## Ba₂Cu₃Ga₄ (Fmmm)
ML-r2SCAN meta-GGA results
ε_2 at 0.75 eV excluding the intraband (Drude) term: 43

## Ni5Te6Rh4 (Cmmm)
ML-r2SCAN meta-GGA results
ε_2 at 0.75 eV excluding the intraband (Drude) term: 45